These calculated values have been blurred a little, so none is exact

approximate HSE06 run on Hf0.5Zr0.5O2 in hafnia's polar orthorhombic form, with Hf and Zr in alternate (001) planes, La_Zr-Ta_Hf complex (remark: the host may rearrange around La_Zr–Ta_Hf(+2)) finished: transition level above valence band (+2/+1) = 0.61 eV
approximate HSE06 run on BN in F-43m, C atom occupying a B site next to an extra, interstitial H atom finished: transition level above valence band (+2/+1) = 1.6 eV
approximate HSE06 run on wurtzite AlN, interstitial N next to interstitial N (remark: the host may rearrange around N_i–N_i(-4); N_i–N_i(-4) may not be converged; N_i–N_i(-6) is lower with its parts further apart; the host may rearrange around N_i–N_i(-6); N_i–N_i(-6) may not be converged; at or just beyond a band edge in HSE06) finished: ε(-4/-6) − E_V = 5.85 eV
approximate HSE06 run on monoclinic ZrO2, Ti_Zr substitution beside Hf on the Zr site finished: -1/-2 level relative to the VBM = 5.11 eV
approximate HSE06 run on fluorite CaF2, 1NN complex of Na on the Ca sublattice with an extra F atom between lattice sites finished: ε(-1/-2) − E_V = 2.39 eV
approximate HSE06 run on cubic Y2O3, complex of a Zr atom occupying an Y site and the O vacancy finished: energy of the +2/+1 transition above the valence band top = 3.94 eV
approximate HSE06 run on zinc-blende InP, selenium atom occupying a phosphorus site paired with a missing phosphorus atom (remark: the host may rearrange around Se_P–v_P(0)) finished: +2/0 charge-state transition energy above the VBM = 0.75 eV
approximate HSE06 run on α-quartz SiO2, S at an O site beside N in place of one O atom finished: position of the +1/0 level above the VBM = 3.28 eV